We used a machine-learned model to estimate what the named method would give for every value below; these are not calculations or measurements. Some random noise has been added.

Using ML-hybrid DFT (HSE06), we find that the binding energy (neutral defects, isolated defects minus complex) for a complex of In at a substitutional site and an interstitial Ni atom in germanium (Ge) is about 0.8 eV.
For the total binding energy (energy released on assembling the neutral cluster from isolated neutral defects) for the Si3SeV complex in Ge, the ML-hybrid DFT (HSE06) value is 1.8 eV.
In this work, the incremental binding energy (separate cluster and interstitial minus the combined complex, all neutral) for a complex of one vacancy and one Bi on adjoining lattice sites in diamond cubic Si after capturing nickel at an interstitial site at the ML-hybrid DFT (HSE06) level is about 3.24 eV.
The ML-hybrid DFT (HSE06) value of the trap binding energy (last interstitial only, all species neutral, positive if trapped) for Ge containing an interstitial tungsten atom attached to a complex of one vacancy and three Bi on adjoining lattice sites is 1.5 eV.
Within ML-hybrid DFT (HSE06), the binding energy (positive if they attract) (between neutral defects) for the hafnium–fluorine complex (Hf_i–F_Si) in zinc-blende SiGe (an ordered alloy) comes to 3.0 eV.
The value we adopt for the ML-hybrid DFT (HSE06) binding energy (energy released on pairing) for neutral pair from neutral constituents of the (W_i + Pd_i) complex in diamond-cubic germanium is 1.3 eV.
With the ML-hybrid DFT (HSE06) functional, the Eb (positive = bound) for neutral defects for interstitial Li complexed with P on the Ge site in zinc-blende SiGe (ordered alloy) works out to 0.09 eV.
